Estimated by a model fitted to DFT

P63/mmc Mo2GaC(10-10) on P63/m Si3N4(11-20) was studied in surrogate r²SCAN+rVV10 (remark: this method failed a lab check: work of separation), where its separation work equals 3.33 J/m2.
Within surrogate r²SCAN+rVV10, Pa-3 PdAs2(110) on I-42d AgGaS2(101) (remark: this method failed a lab check: work of separation) is found to have a separation work of 0.91 J/m2.
Within surrogate r²SCAN+rVV10, an AgGaS2(101)/PbS(100) junction is found to have a separation work of 0.47 J/m2.
a PbSb2O6(10-11)/BaMoO4(101) junction was studied in surrogate r²SCAN+rVV10, where its separation work equals 0.81 J/m2.
Within surrogate r²SCAN+rVV10, Ru(0001) on TiSi(210) (FeB structure) (remark: this method has passed no lab check, and failed one on pairs that react) is found to have an ideal work of separation (W_sep) of 4.62 J/m2.
Within surrogate r²SCAN+rVV10, a Nb2B3(010)/Se(10-10) junction (remark: this method failed a lab check: work of separation) is found to have a separation work of 3.42 J/m2.
a Ti3O(10-10)/Fe3C(110) junction was studied in surrogate r²SCAN+rVV10, where its separation work equals 3.52 J/m2.
a ScAl3(111)/ScAl3N4(010) [wurtzite (11-20)] junction was studied in surrogate r²SCAN+rVV10 (remark: this method failed a lab check: work of separation), where its separation work equals 1.8 J/m2.
Within surrogate r²SCAN+rVV10, the NiGe(011)/Tl(0001) interface (remark: this method has passed no lab check, and failed one on pairs that react) is found to have an ideal work of separation (W_sep) of 1.36 J/m2.
a Cu(111)/LaTaO4(001) junction was studied in surrogate r²SCAN+rVV10 (remark: this method failed a lab check: work of separation), where its separation work equals 0.81 J/m2.
a tetragonal HfO2(001)/Rb2PtCl6(100) junction was studied in surrogate r²SCAN+rVV10, where its separation work equals 0.23 J/m2.
Within surrogate r²SCAN+rVV10, Fm-3m NbN(100) on P63/mmc Hf(0001) is found to have a separation work of 3.8 J/m2.